# A fitted model's guesses for possibly hypothetical materials

ML-r2SCAN+rVV10 with HSE06 band edges run on orthorhombic SrCO₃ (101)/tetragonal ZnGa₂Se₄ (100) interface finished: E_c(SrCO₃) - E_c(ZnGa₂Se₄) = 3.95 eV
ML-r2SCAN+rVV10 with HSE06 band edges run on zinc-blende AlSb (110)/rhombohedral RbLaSe₂ (101̄4) interface finished: E_c(AlSb) - E_c(RbLaSe₂) = -0.02 eV
ML-r2SCAN+rVV10 with HSE06 band edges run on olivine-type BeAl₂O₄ (010)/cubic Si (110) interface, fit 2 finished: E_c(BeAl₂O₄) - E_c(Si) = 2.81 eV
ML-r2SCAN+rVV10 with HSE06 band edges run on tetragonal AgLaOS (001)/cubic Si (110) interface, fit 4 finished: E_c(AgLaOS) - E_c(Si) = 0.87 eV
ML-r2SCAN+rVV10 with HSE06 band edges run on tetragonal LaCuOS (101)/orthorhombic BaCu₂Se₂ (001) interface finished: E_c(LaCuOS) - E_c(BaCu₂Se₂) = 0.79 eV
ML-r2SCAN+rVV10 with HSE06 band edges run on β-KBiS₂ (101̄4)/monoclinic ZrO₂ (110) interface finished: E_c(KBiS₂) - E_c(ZrO₂) = -1.70 eV
ML-r2SCAN+rVV10 with HSE06 band edges run on P-3m1 SrMg2As2(10-11) on F-43m InP(110) finished: E_c(SrMg₂As₂) - E_c(InP) = 0.76 eV
ML-r2SCAN+rVV10 with HSE06 band edges run on fluorite CaF₂ (110)/trigonal La₂O₂S (0001) interface finished: E_c(CaF₂) - E_c(La₂O₂S) = 1.58 eV
ML-r2SCAN+rVV10 with HSE06 band edges run on tetragonal CaHCl (001)/ilmenite-type CaSnO₃ (101̄4) interface finished: E_c(CaHCl) - E_c(CaSnO₃) = 1.27 eV
ML-r2SCAN+rVV10 with HSE06 band edges run on rhombohedral NaScO₂ (101̄4)/rhombohedral La₄Ti₃O₁₂ (101̄4) interface finished: E_c(NaScO₂) - E_c(La₄Ti₃O₁₂) = 1.41 eV
ML-r2SCAN+rVV10 with HSE06 band edges run on enargite-type Cu₃PSe₄ (010)/cubic GaAs (110) interface finished: E_c(Cu₃PSe₄) - E_c(GaAs) = -0.23 eV
ML-r2SCAN+rVV10 with HSE06 band edges run on cubic NaBr (100)/orthorhombic Ta₃N₅ (001) interface finished: E_c(NaBr) - E_c(Ta₃N₅) = 1.54 eV